compound	symmetry	functional	estimated band gap [eV]
ordered Sr₀.₆Ca₀.₄Li₄O	P4/nmm	ML-HSE06	0.00